| Crystal | Space group | Functional | Absorption of a small sphere in water (400 to 700 nm) [μm²/μm³] |
|---|---|---|---|
| Ir2CoErB | No. 123 | ML-r2SCAN | 9.9 |
| Pt3Ni4Co2 | No. 12 | ML-r2SCAN | 12.1 |